These calculated values have been blurred a little, so none is exact

monoclinic HfO2, complex of fluorine in place of one oxygen atom and sulfur on the oxygen site by approximate HSE06 (remark: a level of F_O–S_O may be missing) -> binding energy of the complex formed via F_O(+1) + S_O(0) → F_O–S_O(+1) 0.58 eV